Estimates, from a fitted model

# ML-estimated compression modulus [GPa]; ML-estimated volume per atom [Å³]; ML-estimated enthalpy of formation [eV atom⁻¹]
Na0.968Ca0.032Al0.96Mg0.04Si2O6: 136 10.08 -3.2
potassium manganese oxide K14Mn2O9: 37.7 20.4 -1.5
zirconium gallium zinc nitride ZrGaZnN3: 168 12.15 -1.0
CaCrTeO6: 107 12.41 -2.1
Ca2CeTi2Pd2Pb2: 68 23.4 -0.61
ScV0.7As0.3O4: 163 11.70 -2.9
praseodymium holmium selenide PrHoSe3: 69 25.9 -2.1
scandium hydride ScH3: 89 7.72 -0.52
thallium silver cerium telluride Tl7.2Ag1.8CeTe6: 30.3 31.5 -0.47
YN3O9: 23.5 13.41 -1.0
zinc tungsten oxide Zn2WO4: 122 11.92 -1.9
GdIrPb5 intermetallic: 61 26.5 -0.32
cubic Mo3Sb6.2Te0.8 (Im-3m, #229): 113 22.3 -0.14
VClF: 38.6 16.75 -2.3
dysprosium oxide DyO2: 177 12.64 -3.4
Fe1.49Mg0.51SiO4: 138 10.63 -2.5